Machine-learning estimates, not calculations

[ML-estimated r2SCAN meta-GGA] zinc-blende AsB, Au hopping between interstitial positions, -1 charge state: migration barrier = 1.19 eV